In(101) bonded to MgSiN2(100) was studied in ML-r²SCAN+rVV10 with HSE06 band edges, where its n-type Schottky barrier equals 3.08 eV.
Within ML-r²SCAN+rVV10 with HSE06 band edges, Pb(111) bonded to LiTaO3(10−10) is found to have an n-type Schottky barrier of 1.11 eV.